{"compound": "amorphous Co74B20Zr6", "method": "ML-r2SCAN", "remark": "a learned potential made the glass", "⟨CN⟩": 12.1}
{"compound": "RhZrP", "space_group": "No. 58", "method": "ML-r2SCAN", "cohesion energy [eV per atom]": 6.17}
{"compound": "MgTiGeO5", "space_group": "No. 15", "system": "at a temperature of 300 K", "method": "ML-r2SCAN", "phonon frequency at which cumulative κ_lat reaches 50% of the total [cm^-1]": 83.0}
{"compound": "Ag3SiTe4", "space_group": "I-42m", "method": "ML-r2SCAN+rVV10", "ε_2^inter(1.25 eV)": 3.13}
{"compound": "MgAl2TeS3", "space_group": "No. 1", "system": "at a temperature of 300 K", "method": "ML-r2SCAN+rVV10", "median free path ℓ of the phonons that carry heat [nm]": 105}
{"compound": "CaMoO5", "space_group": "P4/n", "system": "(001) surface", "method": "ML-r2SCAN+rVV10", "E_SS − E_V (filled surface states) [eV]": 0.127}
{"compound": "TiTe", "space_group": "P4/mmm", "method": "ML-r2SCAN", "product of resistivity and electron mean free path along the most favourable axis [×10⁻¹⁶ Ω m²]": 21.4}
{"compound": "Cu12TcIr2Ru", "space_group": "P4/mmm", "method": "ML-r2SCAN", "ε_2^inter(0.5 eV)": 103}